Estimated by a model fitted to DFT

A nearest-neighbor Sn_Si–Te_N pair in beta-silicon nitride was studied in estimated HSE06, where its association energy (neutral pair from neutral constituents, positive means attraction) equals 1.2 eV.
Interstitial Be next to interstitial Cl in anatase TiO2 (space group I41/amd) was studied in surrogate HSE06, where its association energy (Be_i (q = +2) + Cl_i (q = -1) → (Be_i-Cl_i) (q = +1), positive means attraction) equals 0.45 eV.
Within estimated HSE06, a nearest-neighbor F_S–Se_S pair in tungstenite (tungsten disulphide) (space group P63/mmc) is found to have an association energy (neutral pair from neutral constituents, positive means attraction) of 0.09 eV.
A nearest-neighbor Ba_Zr–W_Zr pair in monoclinic zirconium dioxide (space group P21/c) was studied in surrogate HSE06, where its association energy (Ba_Zr (q = +1) + W_Zr (q = +2) → (Ba_Zr-W_Zr) (q = +3), positive means attraction) equals -0.17 eV.
Within ML-estimated HSE06, a nearest-neighbor Cu_Si–N_Si pair in diamond cubic silicon is found to have an association energy (E_F = E_v + E_g/2, positive means attraction) of 1.78 eV.
Within ML-estimated HSE06, F on O's site next to Li on Al's site in alpha-Al2O3 (space group R-3c) is found to have an association energy (F_O (q = +1) + Li_Al (q = -1) → (F_O-Li_Al) (q = 0), positive means attraction) of 1.18 eV.
Within surrogate HSE06, Fe on Ga's site next to Ti on Ga's site in β-Ga2O3 (space group C2/m) is found to have an association energy (neutral pair from neutral constituents, positive means attraction) of 0.29 eV.
Within ML-predicted HSE06, Se on O's site next to Sn on Si's site in α-quartz SiO2 (space group P3221) is found to have an association energy (Se_O (q = +2) + Sn_Si (q = 0) + h⁺ → (Se_O-Sn_Si) (q = +3), positive means attraction) of 2.22 eV.
Within surrogate HSE06, Lu on Hf's site next to Mg on Hf's site in HfO2 (space group Pca21) is found to have an association energy (neutral pair from neutral constituents, positive means attraction) of 1.04 eV.
Within ML-estimated HSE06, a nearest-neighbor Cl_As–Si_As pair in cubic boron arsenide (space group F-43m) is found to have an association energy (Cl_As (q = 0) + Si_As (q = -1) → (Cl_As-Si_As) (q = -1), positive means attraction) of 0.21 eV.
A nearest-neighbor Sn_C–N_i pair in cubic diamond (carbon) was studied in ML-predicted HSE06, where its association energy (Sn_C (q = 0) + N_i (q = +1) → (Sn_C-N_i) (q = +1), positive means attraction) equals 1.13 eV.
A nearest-neighbor B_Zr–K_i pair in HZO (HfZrO4) (space group Pc) (alloy with ordered site occupancy) was studied in surrogate HSE06, where its association energy (neutral pair from neutral constituents, positive means attraction) equals 5.48 eV.